Estimated by a model fitted to DFT

Pm-3m LuMg(110) on R-3m RbDyO2(10-14); estimated r2SCAN+rVV10 (remark: this method failed a lab check: work of separation); work of separation: 1.39 J/m²
barium zirconate (100) (Pm-3m) deposited on osmium diantimonide (101) (Pnnm); estimated r2SCAN+rVV10; work of separation: 1.15 J/m²
I4/mmm Pt2Si(112) on Pnma BaCO3(001); estimated r2SCAN+rVV10 (remark: this method failed a lab check: work of separation); work of separation: 0.48 J/m²
Fm-3m TiC(100) on P-3m1 Ag2F(01-11); estimated r2SCAN+rVV10; work of separation: 1.87 J/m²
Cmcm CaAg(010) on Fm-3m HfO2(111); estimated r2SCAN+rVV10 (remark: this method failed a lab check: work of separation); work of separation: 1.02 J/m²
P63/m Sr3GaN3(0001) on R-3m Bi2GeTe4(0001); estimated r2SCAN+rVV10; work of separation: 0.56 J/m²
titanium nitride (001) bonded to TaN-terminated ditantalum nitride (10−11); estimated r2SCAN+rVV10 (remark: this method has passed no lab check, and failed one on pairs that react); work of separation: 1.82 J/m²
P3112 V6C5(0001) on P-31c Ti3O(0001); estimated r2SCAN+rVV10; work of separation: 6.47 J/m²
palladium(100) (Fm-3m) deposited on lead(II) oxide (100) (Pbcm); estimated r2SCAN+rVV10 (remark: this method failed a lab check: work of separation); work of separation: 1.36 J/m²
copper(I) iodide (110) (F-43m) deposited on iron diselenide (101) (Pnnm); estimated r2SCAN+rVV10; work of separation: 0.32 J/m²
I4/mcm Nb5Ge3(211) on P63/mmc Tm(10-10); estimated r2SCAN+rVV10; work of separation: 3.16 J/m²
P6/mmm LaCu2(0001) on Pm-3m MgAg(110); estimated r2SCAN+rVV10; work of separation: 2.21 J/m²
lanthanum niobate (010) (C2/c) deposited on rubidium trisulfide (010) (Cmc2_1); estimated r2SCAN+rVV10; work of separation: 0.66 J/m²
palladium monotelluride (10-10) (P6_3/mmc) deposited on cobalt(II,III) oxide (100) (Fd-3m); estimated r2SCAN+rVV10 (remark: this method failed a lab check: work of separation); work of separation: 1.71 J/m²
tantalum disilicide (10-10) (P6_422) deposited on Mn2Au(103) (I4/mmm); estimated r2SCAN+rVV10; work of separation: 2.88 J/m²
rhodium(III) sulfide (010) (Pbcn) deposited on KDyS2(10-14) (R-3m); estimated r2SCAN+rVV10; work of separation: 0.67 J/m²